Estimates, from a fitted model

compound | ML-estimated lattice part of the thermal conductivity [W/(m K)]
Ge2TeS, 1.2
ReTeSe, 10
NaPrSe2, 2.2
BaZn1.92As2Mo0.08, 2.0
LiAgP2 [P4/nmm], 1.8
YbCd2Se2, 1.8
Ca0.085Nb0.765CoSb, 3.6
La0.17Ni4Sb9.312Sn2.328, 2.0